Estimates, from a fitted model

Columns: ML-estimated band gap [eV]; ML-estimated Youngs modulus [GPa]; ML-estimated volume per atom V₀ [Å³]
Sr2MgGe1.2Si0.8O7 (P-42_1m) | 5.77, 114, 14.17
Tl2SeBr6 | 2.04, 21.9, 31.3
OSeS0.02Te0.98 | 2.02, 39.1, 22.0
Rb2SbLi2S4 | 2.79, 24.1, 26.9
Li1.92Ag0.08TeS3 | 1.93, 39.5, 20.7
Ca4Zn5N6 | 1.73, 168, 13.74
CsVWO6 | 2.72, 75, 16.26
Na8GeO6 | 3.53, 67, 14.01